Properties predicted by machine learning for known or invented materials (not simulated directly)

| crystal | space group | functional | ε(0) |
|---|---|---|---|
| ZrRuO4 | Cmmm | ML-r²SCAN+U, with HSE06's ε∞ | 34.8 |
| Ba4PbTi2O10 | Cmce | ML-r2SCAN | 31.5 |
| Bi4O5S | R-3m | ML-r²SCAN+rVV10 | 84 |
| CaSn4Te5 | I4/mmm | ML-r²SCAN and r²SCAN+rVV10 | 198 |
| lanthanum oxyorthosilicate (La2SiO5) | Cmc2_1 | ML-r²SCAN+U, with HSE06's ε∞ | 16.5 |
| Ca6ZnSiSe5O4 | P2_1 | ML-r2SCAN | 13.8 |
| K2Se2O7 | C2/c | ML-r2SCAN | 5.94 |
| KErCl4 | P2/c | ML-r²SCAN and r²SCAN+rVV10 | 5.92 |
| YSbTe2Se2 | P-1 | ML-r2SCAN | 22.4 |
| Ta6Be10SiN14 | P6_3/mmc | ML-r2SCAN | 18.7 |
| Mg2Ga2SeS4 | P-3m1 | ML-r²SCAN+U and PBEsol+U | 10.0 |
| SiO(SeO3) | Pc | ML-r²SCAN+D4 | 5.65 |
| ordered Zr0.125Ti0.875TlBr2.625Cl0.375 | P-1 | ML-r²SCAN+U+rVV10 and HSE06 | 11.9 |
| GeWB2As4O13 | P2_1 | ML-HSE06 | 6.07 |
| GeAs2O4 | P4_2/mbc | ML-r²SCAN, with HSE06's ε∞ | 9.2 |
| Gd4Mg3Cu4O11 | Aem2 | ML-r2SCAN | 14.2 |